Learned estimates of DFT results:

Within ML-DFT-r2SCAN, Co2Pd5Se [C2/m] is found to have an estimated band gap of 0.00 eV.
Within ML-r²SCAN+rVV10, ZnSbCl7 [Fddd] is found to have an estimated band gap of 1.82 eV.